{"formula": "Ca-terminated orthorhombic perovskite-structured CaSnO₃(010) with a TiN(001) overlayer", "xc": "ML-r²SCAN+rVV10 with HSE06 band edges", "electron barrier [eV]": -0.17}